Formula	Space group	Theory	Lightness (L*)
PtZn2GaAl	I-4m2	ML-r²SCAN	83
PdNi₃Te₈	C2/m, no. 12	ML-r2SCAN+rVV10	85
Ca₃Pt₂Sb₃	Cmcm, no. 63	ML-r²SCAN	72
Y₃PdAl₃Au₂	P6̄2m, no. 189	ML-r²SCAN	77
FeNi₆Sn	P6̄m2, no. 187	ML-r²SCAN	84
ordered BaHf₂Al₄.₅Ga₂.₅Zn₂	P4̄m2, no. 115	ML-r²SCAN	81
ordered La₂InSi₀.₅Ge₃.₅Pd₃	Cmm2, no. 35	ML-r²SCAN	76
Sr₉Ge₃N₂	P3̄m1, no. 164	ML-r²SCAN	67
W₂CoNiP₄	P3̄m1, no. 164	ML-r²SCAN	74
V5InGaRu	Immm	ML-r²SCAN	80
Ba₃Au₇Si₂	P2/m, no. 10	ML-r²SCAN	74
Ni₂Rh₃V₄	C2/m, no. 12	ML-r²SCAN	85
RhIrMn	P3̄m1, no. 164	ML-r²SCAN	85
Nb6AgBi	Pm-3	ML-r²SCAN	81
YPd4In3	R-3m	ML-r²SCAN	76
LuAlNi₂Sb₂	Pm, no. 6	ML-r²SCAN	74
Ti₁₂Co₄Pd₃Au	R3̄m, no. 166	ML-r²SCAN	79
Sc₃TiNb₂B₂	C2, no. 5	ML-r²SCAN	77
Hf2Ni4Ga5	Fmmm	ML-r²SCAN	77
ordered Y₃BiTe₀.₅S₁.₅	C2/m, no. 12	ML-r2SCAN+rVV10	64
LaPdZn₄	P6̄m2, no. 187	ML-r²SCAN	80
Co₃NiSn₄C₄	P4̄, no. 81	ML-r²SCAN	76
BaPd2Al9	I41/amd	ML-r²SCAN	85
La₆Te₃ZrS₂	C2/m, no. 12	ML-r2SCAN+rVV10	60
ordered Zr₀.₇₅Ti₀.₂₅	Imm2, no. 44	ML-r²SCAN	83
ordered Sc₂Al₁.₅Ga₁.₅	P6₃/m, no. 176	ML-r²SCAN	78
NiAu₂In₂Mg₂	I4mm, no. 107	ML-r2SCAN+rVV10	84
La₂Ru₂Zn	Immm, no. 71	ML-r²SCAN	78
Sc₂In₃Si₂	C2/m, no. 12	ML-r²SCAN	82
SrSc₄Mg₅	P4/mmm, no. 123	ML-r²SCAN	79
Hf₃Ta₁₇Zn₂CrN₁₀	P4/mmm, no. 123	ML-r²SCAN	79
Ca4Sc8Al2Cu6Ni3Ge	Amm2	ML-r²SCAN	78